Output of a DFT surrogate (not first-principles results):

We ran ML-DFT-r2SCAN on CaCu4Al8 (I4/mmm) and found that its mean interband ε2 from 800 to 2500 nm is 53.

We ran ML-DFT-r2SCAN on AlGa5In (P4/mmm) and found that its mean interband ε2 from 800 to 2500 nm is 92.

We ran ML-DFT-r2SCAN on ZrPdCaSr (F-43m) and found that its mean interband ε2 from 800 to 2500 nm is 34.

When Sn4Sc2Y (Immm) is calculated with ML-DFT-r2SCAN, the mean interband ε2 from 800 to 2500 nm is 29.